ML-r2SCAN+rVV10 with HSE06 band edges predicts that a rhombohedral KTbS2(0001)/monoclinic ZrO2(110) junction (remark: 4f levels left out) has a VBM of the film relative to the substrate of 2.93 eV.

ML-hybrid DFT (HSE06) gives C38H32Cl4Si2 (P-1) a predicted electronic band gap of 4.08 eV.

ML-DD-RSH-CAM gives the cadmium self-interstitial (Cd_i) in BaHo2CdS2O3 (P63mc, no. 186) (remark: further charges may be stable; 4f levels left out) a trap level Et − Ev (1+/0) of 3.01 eV.

ML-r2SCAN+rVV10 with HSE06 band edges gives cubic AlP(110) covered by hexagonal Pt2Si3(0001) (remark: this method failed a lab check) an Ec − EF at the interface of 0.86 eV.

an ML model of a dielectric-dependent hybrid+SOC predicts that the Ba0.5Sr0.5ZrO3–Ba0.5Sr0.5HfO3 heterointerface on a (001) SrSnO3 substrate (remark: this method failed a lab check) has a VBM of the first layer relative to the second layer of 0.02 eV.

ML-RPBE predicts that a (10-14)-oriented SrNd3Te4 surface (R-3m, no. 166) has a RPBE adsorption energy of N of 0.53 eV.

ML-hybrid DFT (HSE06) predicts that the (10-1) surface of ZrSe3 (P21/m) (from the bulk band edges) has a valence band maximum below the vacuum level of 5.47 eV.

ML-r2SCAN with HSE06 band edges gives substitutional sulfur on the nitrogen site (SN) in Sn3N4 (Fd-3m, no. 227) (remark: further charges may be stable) a trap level Et − Ev (1+/0) of 1.66 eV.

ML-HSE06+SOC gives the In0.125Al0.6875Ga0.1875N–In0.25Ga0.75N heterointerface on a (0001) Al0.4375Ga0.5625N substrate (remark: this method failed a lab check) a VBM of the first layer relative to the second layer of -0.63 eV.

ML-DFT (r2SCAN) predicts that a (4-30)-oriented K3SbO surface (P1, no. 1) (from the bulk band edges) has a valence band maximum below the vacuum level of 2.25 eV.

ML-r2SCAN with HSE06's shift gives amorphous Si27In73 (remark: a learned potential made the glass; this method failed a lab check) a predicted Tauc gap of 0.80 eV.

ML-r2SCAN+rVV10 with HSE06 band edges predicts that monolayer WSi2N4 on Cu(111) (remark: this method failed a lab check) has an Ec − EF at the interface of 1.23 eV.

ML-DFT (r2SCAN) predicts that K3NbO(PO4)2 (P21/c, no. 14) has a hole effective mass mh* of 26.9 m0.

ML-r2SCAN+rVV10 with HSE06 band edges predicts that monolayer MoSi2N4 on RuO2(110) (remark: this method failed a lab check) has an Ec − EF at the interface of 1.49 eV.

ML-DFT (r2SCAN) predicts that the a-SiO2/a-HfO2 interface with CsO_x interlayer (remark: a learned potential made the glass; this method failed a lab check; the HfO2 is largely crystalline) has a ΔVT of -2.185 V.

ML-DFT (r2SCAN) gives Nb3Au on β-Ga2O3(001) an interface energy of -0.47 J m-2.